According to ML-r2SCAN, quasi-harmonic to first order, Ir15WO9N16 (R3) has an α_V/3 at 300 K (r2SCAN) of 3 ppm/K.
At the ML-r2SCAN level, Hf4Co3Ru (I4/mmm) shows an average linear thermal expansivity at T = 300 K of 7 ppm/K.